NaLi3B12C4N8 [P-1] / ML-HSE06 / estimated E_gap: 1.8 eV
Si6As17S77 glass / an ML model of a learned potential / mass per unit volume: 2.3 g/cm^3
NdO(NO3) [Aem2] / ML-HSE06 (remark: 4f levels left out) / estimated E_gap: 4.6 eV
face-centered cubic gold, Ti as a dilute alloying solute / ML-r2SCAN / ΔH_sol (elemental solute reference): -1.2 eV
La2HfPt4Si3 [P-4m2] / ML-r2SCAN / free-carrier plasma frequency: 3.3 eV
ordered BaSe0.5S0.5 [R-3m], N_Se center / ML-r2SCAN+rVV10 with HSE06 band edges (remark: further charges may be stable) / trap level Et − Ev (-1/0): 1.9 eV
In0.125Al0.5625Ga0.3125N/InxAl1−xN (x = 0.1875) heterostructure on a (0001) GaN substrate / ML-HSE06 with spin–orbit coupling (remark: this method failed a lab check) / CBO (In0.1875Al0.8125N relative to In0.125Al0.5625Ga0.3125N): 0.1 eV
MgY/4H-SiC (0001) Schottky junction / ML-r2SCAN with HSE06 band edges (remark: this method failed a lab check) / n-type SBH: 1.1 eV
P2/c ZnWO4(010) on Imm2 SrSi6N8(100), fit 3 / ML-r2SCAN+rVV10 (remark: this method failed a lab check) / separation work: 1.8 J/m^2
Rb2TcI2Cl4 [I4/mmm] / ML-r2SCAN+rVV10 / static dielectric constant κ: 8
Ba3Pt4Hg4 [I-43m] / ML-r2SCAN / bulk resistivity at room temperature: 56 uOhm cm
Sc2HfTaRu4 [R-3m] / ML-r2SCAN / enthalpy of formation: -0.7 eV atom⁻¹
CaCo2In [Pmma], Co and In on each other's sites, charge: 0 / ML-r2SCAN / swap energy ΔE_swap for two nearby atoms: 1.2 eV
Na4Y10Ta3Al3B28 [P6/mmm] / ML-r2SCAN / estimated E_gap: 0.0 eV
Sr2CaO3 [Fddd], H_i center / an ML model of the study of a defect (r2SCAN, against HSE06's band edges) (remark: further charges may be stable) / formation energy of the defect with the Fermi level at mid-gap, under growth conditions that favour it: 1.1 eV
Ru (10-11)–monolayer ZrS3 interface / ML-r2SCAN+rVV10 / unrelaxed W_sep: 4.2 J/m^2